Surrogate-model predictions (not first-principles results).

With ML-r2SCAN meta-GGA, we obtain for Ag2HgTiSe4 (space group I-42m) an electronic permittivity by r2SCAN of 9.7.

Calculations on Ni3Mo2O9 (space group P21/m) with ML-r2SCAN meta-GGA yield an electronic permittivity by r2SCAN of 4.21.

Calculations on LaSc2Ta3Ge3O15 (space group P-1) with ML-HSE06 hybrid DFT yield an electronic permittivity of 4.36.

Calculations on Ba3TbLuTeO5 (space group P4/mmm) with ML-HSE06 hybrid DFT yield an electronic permittivity of 4.51.

Calculations on Sn16SePo31 (space group R3m) with ML-r2SCAN meta-GGA yield an electronic permittivity by r2SCAN of 23.6.

With ML-r2SCAN meta-GGA, we obtain for GaZrF7 (space group Pnma) an electronic permittivity by r2SCAN of 2.39.

Calculations on Cs2Li2SnO4 (space group P-1) with ML-r2SCAN meta-GGA yield an electronic permittivity of 3.10.

Calculations on Sr2WO5 (space group P4mm) with ML-r2SCAN meta-GGA yield an electronic permittivity of 3.45.

Calculations on CsHoS2 (space group R-3m) with ML-r²SCAN and r²SCAN+rVV10 yield an electronic permittivity of 4.67.

Calculations on NbGa2Ge4Bi2O16 (space group P-1) with ML-r2SCAN meta-GGA yield an electronic permittivity of 4.45.

With ML-r2SCAN meta-GGA, we obtain for LiHo2TmGeS7 (space group P2/m) an electronic permittivity of 5.91.

Calculations on SrMgNiO4 (space group P1) with ML-HSE06 hybrid DFT yield an electronic permittivity of 4.63.

With ML-HSE06, on the structure from r²SCAN+U, we obtain for Na5Mn2InF12 (space group P21/c) an electronic permittivity of 2.03.

With ML-r²SCAN+U and HSE06, we obtain for MgMn2(PO4)2 (space group C2/c) an electronic permittivity of 2.77.

With ML-PBE0, we obtain for Ca2HfO4 (space group Pnma) an electronic permittivity of 3.09.

Calculations on CdSnO3 (space group R3c) with ML-r²SCANh yield an electronic permittivity of 4.33.